Within ML-r2SCAN+rVV10, Mg₄ZnS₅ (space group P-3m1) is found to have a mean κ_lat at 300 K with no phonon–isotope scattering (r2SCAN phonon BTE) of 4.0 W m⁻¹ K⁻¹.

Within ML-HSE06 on a learned potential's paths, K migration by the vacancy mechanism in KTaTeO6 (space group P-31c) (charge: 2, path: the easiest) is found to have a migration energy of 1.28 eV.